Neural-network predictions for real and hypothetical materials

When Zr₃InN (No. 221) is calculated with ML-PBEsol, the E is 103 GPa.
When SrAs₂ (No. 62) is calculated with ML-r²SCAN, the κ_min is 0.550 W m-1 K-1.
We ran ML-r²SCAN on Nb₈Ga₃MoN₄ (No. 187) and found that its minimum unscreened plasma frequency is 2.03 eV.
We ran ML-r²SCAN on sodium metaantimonate (No. 146) (at 300 K) and found that its heat-capacity-weighted anharmonic phonon linewidth as a percentage of frequency is 1.47.